La3BaThSbHO3 (space group Pmm2) by ML-r2SCAN → bulk modulus K 69 GPa
Y2Sb2H3Cl15 (space group P-1) by ML-r2SCAN+rVV10 → predicted band-gap energy 3.68 eV
CuZn(110) coating on K-terminated KMgF3(001) by ML-r2SCAN+rVV10 with HSE06 band edges → Schottky barrier to the conduction band 5.36 eV
Ru2Nb3O10 (space group P2_1/c) by ML-r2SCAN → bulk modulus K 243 GPa
AgMg(110) on Pb-ended PbTiO3(100) (tetragonal perovskite structure) by ML-r2SCAN+rVV10 with HSE06 band edges → Schottky barrier to the conduction band 0.82 eV
ZnGaAsTe(11-20) slab (space group R3m) by ML-r2SCAN → ΔE_H* (r2SCAN) 0.56 eV
amorphous Si56Ta44 oxynitride with 34% N by ML-r2SCAN (remark: a learned potential made the glass) → formation energy per atom (ΔE_f) -2.18 eV atom⁻¹
As45Ge16Se39 glass by ML-r2SCAN+rVV10 (remark: a learned potential made the glass) → formation energy per atom (E_form) -0.03 eV atom⁻¹
Gd2TeSeO (space group P1) by ML-r2SCAN+rVV10 → G 31.6 GPa
V4TaC4 (space group I4/m) by ML-r2SCAN → G 171 GPa
junction between Ca0.5Pb0.5SnO3 and LaScO3, pseudomorphic on SrSnO3(001) by an ML model of a dielectric-dependent hybrid with spin–orbit coupling (remark: this method failed a lab check) → band offset VBM(Ca0.5Pb0.5SnO3) − VBM(LaScO3) 0.71 eV
Sc8Mn4Se9S3 (space group R3) by ML-HSE06 → predicted band-gap energy 0.27 eV
W0.44Zn0.42Hf0.14O2.02 glass by ML-r2SCAN+rVV10 (remark: a learned potential made the glass) → formation energy per atom (E_form) -2.28 eV atom⁻¹
Ag2SbS3 (space group P212121), interstitial H, in the growth that favours it most by ML-r2SCAN with HSE06 band edges (remark: further charges may be stable) → E_form (E_F at midgap) 1.09 eV
PuTi5AlFe6Pd5 (space group P3m1) by ML-PBEsol → electrical resistivity at 300 K 83 μΩ·cm
Zr3O3N2 (space group Cm), Nb on Zr's site by ML-HSE06 (remark: further charges may be stable) → trap level E_t − E_v (+/0) 3.11 eV
As-doped Ni at 500 K by ML-r2SCAN → free energy of solute segregation to grain boundaries -0.65 eV
Sr2IrAuN (space group P4/mmm) by ML-r2SCAN → electrical resistivity at 300 K 12.7 μΩ·cm
CsGdBeS3 (space group Cmcm) by ML-r2SCAN+rVV10 → bulk modulus K 33.1 GPa
Zr0.5Si0.36La0.08Nb0.06O1.99 glass by ML-r2SCAN (remark: a learned potential made the glass) → dielectric constant κ (static) 14.4
NpAsSe (space group P4/nmm) by ML-r2SCAN → G 46.3 GPa
junction between β-Al1.25Ga0.75O3 and β-Al0.75Ga1.25O3, pseudomorphic on β-Ga2O3(001) by an ML model of a dielectric-dependent hybrid with spin–orbit coupling (remark: this method failed a lab check) → band offset VBM(β-Al1.25Ga0.75O3) − VBM(β-Al0.75Ga1.25O3) -0.14 eV
Pb3ZrO5(100) slab (space group P2_1/c) by ML-r2SCAN → VBM depth below vacuum 5.00 eV
Ba2Sr (space group Fmmm) by ML-r2SCAN → plasma frequency ω_p 1.80 eV